Estimates for ideal, clean interfaces

Cr (110)/PdSi (111) (MnP structure) by surrogate r2SCAN+rVV10 (remark: this method has passed no lab check, and failed one on pairs that react) -> work of separation 3.55 J/m²